Values estimated by a neural network for real and hypothetical materials (not first-principles results).

Within ML-r2SCAN, CaPt2Sn2 [No. 129] is found to have a plasma frequency ωp of 4.83 eV.
Y2NiZn2 [No. 12] was studied in ML-r2SCAN, where its plasma frequency ωp equals 3.26 eV.